# A fitted model's guesses for possibly hypothetical materials (not first-principles results)

* Bi3SnNa2K3 (Ibca, no. 73), K-on-Na antisite defect: ML-HSE06 hybrid DFT (remark: further charges may be stable) transition level above valence band (+1/0) 0.01 eV